Estimates for ideal, clean interfaces

{"compound": "P4/nmm TaMoN(001) on I4/mcm Cr5B3(112)", "method": "surrogate r2SCAN+rVV10", "work of separation [J/m²]": 3.25}
{"compound": "InP (110) [F-43m] on Y3TaO7 (100) [C2221]", "method": "surrogate r2SCAN+rVV10", "work of separation [J/m²]": 0.93}
{"compound": "As2Se3 (010) [P21/c] on BaZrO3 (100) [Pm-3m]", "method": "surrogate r2SCAN+rVV10", "work of separation [J/m²]": 0.46}
{"compound": "ScAl3 (110) [Pm-3m] on Al2O3 (0001) [R-3c]", "method": "surrogate r2SCAN+rVV10", "remark": "this method failed a lab check: work of separation", "work of separation [J/m²]": 1.84}
{"compound": "P63/mmc MnSb(10-11) on R-3m LaCuO2(01-12)", "method": "surrogate r2SCAN+rVV10", "remark": "this method failed a lab check: work of separation", "work of separation [J/m²]": 1}
{"compound": "Tc (10-10) [P63/mmc] on Ru4Si3 (001) [Pnma]", "method": "surrogate r2SCAN+rVV10", "work of separation [J/m²]": 4.35}
{"compound": "Im-3m Li(110) on Fm-3m RaF2(111)", "method": "surrogate r2SCAN+rVV10", "remark": "this method failed a lab check: work of separation", "work of separation [J/m²]": 0.52}
{"compound": "HfTe3 (001) [P21/m] on Ta3S2 (010) [Aem2]", "method": "surrogate r2SCAN+rVV10", "work of separation [J/m²]": 0.31}
{"compound": "Cu2MgSiSe4 (110) [Pmn21] on TbVO4 (110) [I41/amd]", "method": "surrogate r2SCAN+rVV10", "work of separation [J/m²]": 0.72}
{"compound": "AlB2 (0001) [P6/mmm] on Er (0001) [P63/mmc]", "method": "surrogate r2SCAN+rVV10", "work of separation [J/m²]": 4.39}
{"compound": "Pd7Se4 (100) [P21212] on AgTcO4 (001) [I41/a]", "method": "surrogate r2SCAN+rVV10", "remark": "this method failed a lab check: work of separation", "work of separation [J/m²]": 0.87}
{"compound": "Mg (0001)–α-cristobalite-structured SiO2 (111) interface", "method": "surrogate r2SCAN+rVV10", "remark": "this method failed a lab check: a work of adhesion's change between two substrates", "work of separation [J/m²]": 0.86}
{"compound": "Ca2Si (001) [Pnma] on SbI3 (10-11) [R-3]", "method": "surrogate r2SCAN+rVV10", "work of separation [J/m²]": 1.3}
{"compound": "CuPd(110) on MoSi2(101) (molybdenum disilicide structure)", "method": "surrogate r2SCAN+rVV10", "remark": "this method has passed no lab check, and failed one on pairs that react", "work of separation [J/m²]": 3.94}
{"compound": "P-3m1 NiTe2(0001) on I4/mcm TiSb2(101)", "method": "surrogate r2SCAN+rVV10", "work of separation [J/m²]": 0.86}
{"compound": "ScVO4 (101) [I41/amd] on Sr2TiO4 (001) [I4/mmm]", "method": "surrogate r2SCAN+rVV10", "work of separation [J/m²]": 1.16}
{"compound": "BaMoO4 (101) [I41/a] on TiO2 (101) [P42/mnm]", "method": "surrogate r2SCAN+rVV10", "work of separation [J/m²]": 0.71}
{"compound": "TiGe2 (111) [Fddd] on SiO2 (110) [I-42d]", "method": "surrogate r2SCAN+rVV10", "remark": "this method failed a lab check: work of separation", "work of separation [J/m²]": 1.43}
{"compound": "Ti (0001)–CaSnO3 (001) interface", "method": "surrogate r2SCAN+rVV10", "remark": "this method failed a lab check: a work of adhesion's change between two substrates", "work of separation [J/m²]": 5.03}
{"compound": "Co2B (101) [I4/mcm] on NbP (103) [I41md]", "method": "surrogate r2SCAN+rVV10", "work of separation [J/m²]": 3.35}
{"compound": "Zr (0001)–ZnWO4 (010) interface", "method": "surrogate r2SCAN+rVV10", "remark": "this method failed a lab check: a work of adhesion's change between two substrates", "work of separation [J/m²]": 2.98}
{"compound": "Pm-3m CsHgF3(100) on Pnma GeS(100)", "method": "surrogate r2SCAN+rVV10", "work of separation [J/m²]": 0.6}
{"compound": "HfSi (001) [Pnma] on Mo3Si (110) [Pm-3n]", "method": "surrogate r2SCAN+rVV10", "work of separation [J/m²]": 4.08}
{"compound": "Sc2C (01-11) [P-3m1] on ZrRh3 (100) [Pm-3m]", "method": "surrogate r2SCAN+rVV10", "work of separation [J/m²]": 3.88}